ML-DFT (r2SCAN) gives K₃PtIn₃O₈ in R-3m an estimated band gap of 2.41 eV.

ML-DFT (r2SCAN) predicts that Mg₂TeO in Fm-3m has a static dielectric constant of 24.1.

ML-hybrid DFT (HSE06) predicts that gadolinium on the sodium site in Na₂Li₆Mg₄H₂₂Ru₃ in P6₃/mmc (remark: further charges may be stable; 4f levels left out) has a transition level above valence band (0/-1) of 4.17 eV.

ML-r2SCAN+U gives BaEr₂NiO₅ in Immm (evaluated at temperature T = 300 K) an isotopically pure lattice thermal conductivity of 3.6 W/(m K).

ML-DFT (r2SCAN) gives Ga₄CuAg₂Pd₄ in C2/m a plasma frequency of 5.76 eV.

ML-DFT (r2SCAN) gives a (11-1) slab of RuAsO₄ in C2/c a surface energy of 0.74 J/m2.

ML-r2SCAN with HSE06 band edges predicts that interstitial Li in CsSmO2 in P63/mmc (remark: further charges may be stable; 4f levels left out) has a transition level above valence band (+1/0) of 4.31 eV.

ML-r2SCAN+D3 gives amorphous As₁₀Sb₆S₈₄ (remark: a learned potential made the glass) a formation energy of 0.02 eV/atom.